CoSb5Ti10 (I422) | ML-DFT-r2SCAN | cohesion energy calculated with SO coupling 4.52 eV per atom
CuC4OSbH7Cl (C2/m) | ML-r2SCAN+rVV10 | effective mass of holes in the c direction 1.92 m_0
Cu2MgO3 (P-3m1) | ML-r2SCAN+U | energy of zero-point lattice vibrations 62.1 meV atom⁻¹
Li19Ta48Zn8 (P-3m1) | ML-r2SCAN+rVV10 | DOS at the Fermi level 0.69 per eV per atom